Machine-learning estimates, not calculations

surrogate r²SCAN+rVV10 run on Fm-3m NbN(100) on Pbcn W2C(111) finished: work of separation = 3.37 J/m²
surrogate r²SCAN+rVV10 run on film of orthorhombic Cd₂GeAs₄(001) on orthorhombic Ba₂ZnBi₂(010) finished: work of separation = 0.66 J/m²
surrogate r²SCAN+rVV10 run on film of hexagonal MoN(112̄0) on hexagonal SrAg₅(0001) finished: work of separation = 2.5 J/m²
surrogate r²SCAN+rVV10 run on film of Heusler Co₂FeGa(100) on cubic ErSb(100) finished: work of separation = 2.36 J/m²
surrogate r²SCAN+rVV10 run on film of tetragonal K₂UO₄(001) on TiO₂(100) (P4₂/mnm) finished: work of separation = 0.44 J/m²
surrogate r²SCAN+rVV10 run on film of rhombohedral KLaTe₂(0001) on TiO₂(100) (P4₂/mnm) finished: work of separation = 0.25 J/m²
surrogate r²SCAN+rVV10 run on film of fcc Ag(100) on fcc Co(100) finished: work of separation = 2.91 J/m²
surrogate r²SCAN+rVV10 run on film of fcc Ni(110) on tetragonal BaHfN₂(001) (remark: this method failed a lab check: work of separation) finished: work of separation = 1.02 J/m²
surrogate r²SCAN+rVV10 run on Pnma Nb2C(201) on Pnma SrCaGe(100) (remark: this method failed a lab check: work of separation) finished: work of separation = 1.59 J/m²
surrogate r²SCAN+rVV10 run on Ag(111) in contact with CaTiO₃(001) (remark: this method failed a lab check: a work of adhesion's change between two substrates) finished: work of separation = 0.69 J/m²
surrogate r²SCAN+rVV10 run on film of cubic LuMg(100) on B2 TiRe(100) finished: work of separation = 4.31 J/m²
surrogate r²SCAN+rVV10 run on film of L21 Co₂FeAl(110) on B2 YAg(100) finished: work of separation = 3.33 J/m²
surrogate r²SCAN+rVV10 run on film of cubic YPd₃(100) on cubic LuRh₂(110) finished: work of separation = 3.66 J/m²
surrogate r²SCAN+rVV10 run on R-3c LaCuO3(01-12) on P63/mmc PtSb(10-10) finished: work of separation = 2 J/m²
surrogate r²SCAN+rVV10 run on film of hexagonal Zr(0001) on orthorhombic ScGe(001) finished: work of separation = 2.73 J/m²
surrogate r²SCAN+rVV10 run on film of hexagonal MnSb(101̄0) on monoclinic Nb₂Se(001) finished: work of separation = 0.99 J/m²